Ta<sub>5</sub>Sn<sub>5</sub>Se<sub>6</sub>(0001) surface (space group #164) | ML-RPBE | adsorption energy of CO by RPBE: -0.10 eV
NiCoTe<sub>2</sub> (space group #164) | ML-r²SCAN | bulk modulus: 87 GPa
hexagonal BN (0001)/orthorhombic As<sub>2</sub>SO<sub>6</sub> (001) stack | ML-r²SCAN+rVV10 with HSE06 band edges | valence offset (film less substrate): 1.26 eV
Sr<sub>2</sub>Mn<sub>3</sub>O<sub>8</sub>(11-3) surface (space group #12) | ML-r²SCAN | surface energy: 0.95 J/m2
ML HfSe<sub>2</sub> in contact with NbSe<sub>2</sub> | ML-r²SCAN+rVV10 | unrelaxed work of separation: 0.26 J/m²
TlGaO<sub>2</sub>(101) surface (space group #46) | ML-r²SCAN | surface energy: 0.69 J/m2
SrTmCuS<sub>3</sub> (space group #63), antisite Sr on the Cu sublattice | ML-HSE (remark: further charges may be stable; 4f levels left out) | transition level above valence band (0/-1): 2.44 eV
ZrAu on amorphous HfO2 | ML-r²SCAN (remark: a learned potential made the glass) | unrelaxed work of separation: 3.00 J/m²
CaAgSi2 (space group Cmcm) | ML-r²SCAN | plasma frequency: 4.26 eV
CuSr$_2$TeO$_6$ (space group I4/mmm) | ML-r²SCAN and HSE06 | electronic permittivity: 3.97
ordered ZnTe<sub>0.75</sub>Se<sub>0.25</sub> (space group #115), neutral Zn monovacancy, μ_Zn at the Zn-rich limit | ML-r²SCAN+rVV10 | formation energy: 2.57 eV
Na<sub>2</sub>CrW<sub>2</sub>Br<sub>4</sub>F<sub>8</sub> (space group #12) | ML-r²SCAN+U+rVV10 | hole mass: 5.2 m_e
FeAlB(010) surface (space group #63) | ML-RPBE | adsorption energy of S by RPBE: -1.91 eV
amorphous SiO2/HfO2 with an oxide layer of 50% Eu and 50% Ge | ML-r²SCAN (remark: a learned potential made the glass; this method failed a lab check; the HfO2 is largely crystalline) | threshold shift: -0.279 V
Ti<sub>19</sub>Si<sub>14.3</sub>O<sub>66.7</sub> glass | ML-r²SCAN (remark: a learned potential made the glass) | static dielectric constant: 11.2
SiO<sub>2</sub>/HfO<sub>2</sub> (amorphous, oxide dipole layer with Rb/Ba = 75/25) | ML-r²SCAN (remark: a learned potential made the glass; this method failed a lab check; the HfO2 is largely crystalline) | threshold shift: -2.050 V
cubic K<sub>2</sub>PdCl<sub>6</sub> (111)/tetragonal Sr<sub>4</sub>As<sub>2</sub>O (001) stack | ML-r²SCAN+rVV10 with HSE06 band edges | valence offset (film less substrate): -1.67 eV
CaSiAs2 (space group Pnnm) | ML-r²SCAN+rVV10 | formation energy: -0.69 eV/atom
Cs<sub>4</sub>BAs<sub>4</sub>Pd<sub>2</sub>Rh (space group #2) | ML-r²SCAN+rVV10 | bulk modulus: 25.3 GPa
junction between In<sub>0.1875</sub>Ga<sub>0.8125</sub>P and Al<sub>0.9375</sub>Ga<sub>0.0625</sub>As on a (001) GaAs substrate | ML-HSE06 + SOC (remark: this method failed a lab check) | hole barrier from the first layer into the second: 0.17 eV
RhPtCuGa(100) surface (space group #216) | ML-r²SCAN | surface energy: 2.17 J/m2
KCaCrCl<sub>6</sub> (space group #163) | ML-r²SCAN+U+rVV10 | mean electron effective mass: 24.3 m_e
YPtPd<sub>6</sub> (space group #225) | ML-r²SCAN | plasma frequency: 4.52 eV
Fe (110) in contact with Al-terminated 312 MAX-structured Ti<sub>3</sub>AlC<sub>2</sub> (0001) | ML-r²SCAN+rVV10 (remark: this method failed a lab check) | work of separation: 3.89 J/m²